Rough figures, taken from calculations and perturbed at random.

The approximate r2SCAN+rVV10 with HSE06 band edges prediction for the conduction band lineup (phosphorene measured from MoSi2N4) of 1L-phosphorene/1L-MoSi2N4 is about -0.21 eV.
We consider the interface of InAs with AlSb, (001) orientation, at the in-plane lattice constant of InAs0.8125Sb0.1875, for which the approximate HSE06 with spin–orbit coupling valence band lineup (InAs measured from AlSb) is about -0.19 eV.
With exchange and correlation described by approximate PBE0, the (1−/3−) CTL above the VBM for Sr_Hf–Al_Hf in ferroelectric orthorhombic hafnium oxide (remark: the host may rearrange around Al_Hf–Sr_Hf(-1)) is 2.64 eV.
The approximate r2SCAN (VASP, relaxed) result for the segregation energy with respect to a bulk site of C for Si in the film (site 13, with 5 Ti and 4 Si as neighbours) at a contact of amorphous Ti0.33Si0.67 on Si, sample 4 is about 0.3 eV.
What does approximate r²SCAN give for the E_seg (relative to bulk AlAs) of Bi in place of As at the interface of AlAs on GaAs(001) (1.56×10¹⁴ per cm²)? about -0.4 eV.
Q: What is the approximate r²SCAN upper-bound estimate of the three-dimensional migration energy barrier for Cu diffusing interstitially in monoclinic alumina (Al2O3) (C2/m, θ-phase, q = +1)? A: about 2.16 eV.
The migration energy barrier along the [0 0 1] direction for B migration by the interstitial mechanism in ZrO2 (P21/c, monoclinic, charge +3), according to approximate r²SCAN, is 0.83 eV.
The segregation energy with respect to a bulk site for the Ga_Ge defect at film site 7 of Ge/a-Ti0.50Ge0.50 interface sample 1 (coordination environment: 7 Ti, 1 Ge), according to approximate HSE06 with spin–orbit coupling, is 0.16 eV.
For the grain boundary segregation energy for the lowest-energy site for Hg dissolved in Pt at 500 K, the approximate r²SCAN value is about -0.55 eV.
For the valence band lineup (In0.4375Ga0.5625P measured from In0.3125Al0.6875P) for the interface of In0.4375Ga0.5625P with In0.3125Al0.6875P, (001) orientation, at the in-plane lattice constant of Al0.25Ga0.75As, the approximate HSE06 with spin–orbit coupling value is about 0.2 eV.
For the complex binding energy for (V_Ga-H_i)¹⁺ from V_Ga⁰ + H_i¹⁺ (isolated defects minus complex) of H_i–V_Ga in beta-gallium oxide (C2/m) (remark: the host may rearrange around v_Ga–H_i(+1); v_Ga–H_i can rearrange into a lower defect; v_Ga can rearrange into a lower defect), approximate PBE0 yields 1.7 eV.
For reference, the approximate r²SCAN upper-bound estimate of the three-dimensional migration energy barrier for As diffusing interstitially in orthorhombic disilicon dinitride oxide (Si2N2O) (Cmc2_1, orthorhombic, q = -1) is about 3.41 eV.
